Compound  Space group  Case  Method  Remark  Result
Ge2Lu2O7  Fd-3m  -  ML-r2SCAN  -  estimated bandgap energy 3.99 eV
glassy Te65Sb20As9Al6  -  -  ML-r2SCAN+D3  a learned potential made the glass  formation energy -0.02 eV/atom
NaGaS2(111) surface  Pmna  -  ML-r2SCAN  -  surface energy 0.42 J/m^2
Rb2AgVF6  C2/m  -  ML-r2SCAN+U+rVV10  -  estimated bandgap energy 1.73 eV
wittichenite-type Cu3SbS3  -  -  ML-r2SCAN+rVV10  -  effective hole mass 1.52 m_e
Cu2NiO3  C2  -  ML-HSE06  -  estimated bandgap energy 2.51 eV
In0.25Ga0.75As0.75Sb0.25/GaAs on Ge(110)  -  -  ML-HSE06 + spin-orbit coupling  this method failed a lab check  CBO (GaAs − In0.25Ga0.75As0.75Sb0.25) 0.12 eV
ZnSnP2  I-42d  single Zn ↔ Sn site swap, charge: 0  ML-r2SCAN+rVV10  -  defect formation energy E_form of a closely spaced antisite pair 0.85 eV
Ni (111)/N-terminated Ta2N (0001)  -  -  ML-r2SCAN+rVV10  this method failed a lab check  work of separation 2.76 J/m^2
glassy Si0.72La0.28O1.7N0.11  -  -  ML-r2SCAN  a learned potential made the glass  estimated band gap including tail states 3.96 eV
Li4HfCu2SnO8(010) surface  Pc  -  ML-r2SCAN  -  E_vac − E_VBM 5.00 eV
In0.4375Al0.5625As/GaAs0.8125P0.1875 on InP(001)  -  -  ML-HSE06 + spin-orbit coupling  this method failed a lab check  CBO (GaAs0.8125P0.1875 − In0.4375Al0.5625As) -0.28 eV